## CuInCS (space group I2_12_12_1), for T = 300 K
ML-r²SCAN results
isotope-pure lattice thermal conductivity (LTC): 4.0 W m⁻¹ K⁻¹

## CrMnO4 (space group P2_1/c), for T = 300 K
ML-r²SCAN results
isotope-pure lattice thermal conductivity (LTC): 13.4 W m⁻¹ K⁻¹

## Ca3MgCdO6 (space group I4/mmm), temperature: 300
ML-r²SCAN results
Tr(κL)/3 of the isotopically pure material at 300 K (BTE, r2SCAN functional): 4.3 W m⁻¹ K⁻¹

## Mn2TiO6 (space group P-31m), for T = 300 K
ML-r2SCAN+U results
isotope-pure lattice thermal conductivity (LTC): 15.9 W m⁻¹ K⁻¹

## Lu3CuO5 (space group P-3c1), for T = 300 K
ML-r²SCAN results
isotope-pure lattice thermal conductivity (LTC): 6.5 W m⁻¹ K⁻¹

## MgZnBr4 (space group P2_1/c), for T = 300 K
ML-r²SCAN results
isotope-pure lattice thermal conductivity (LTC): 0.65 W m⁻¹ K⁻¹

## Rb2TlGaGe4 (space group Cc), temperature: 300
ML-r²SCAN results
Tr(κL)/3 of the isotopically pure material at 300 K (BTE, r2SCAN functional): 0.89 W m⁻¹ K⁻¹

## PbGe3Se4 (space group Pm), temperature: 300
ML-r2SCAN+rVV10 results
Tr(κL)/3 of the isotopically pure material at 300 K (BTE, r2SCAN functional): 1.71 W m⁻¹ K⁻¹

## CuScHfSe4 (space group Imma), for T = 300 K
ML-r2SCAN+rVV10 results
isotope-pure lattice thermal conductivity (LTC): 4.0 W m⁻¹ K⁻¹

## SnGe4S6 (space group F-43m)
ML-r2SCAN+rVV10 results
Tr(κL)/3 of the isotopically pure material at 300 K (BTE, r2SCAN functional): 1.51 W m⁻¹ K⁻¹

## Y2CuMnO5 (space group Pmn21), at 300 K
ML-r2SCAN+U results
isotope-pure lattice thermal conductivity (LTC): 4.3 W m⁻¹ K⁻¹

## P2Te3 (space group R-3m), for T = 300 K
ML-r2SCAN+rVV10 results
isotope-pure lattice thermal conductivity (LTC): 1.73 W m⁻¹ K⁻¹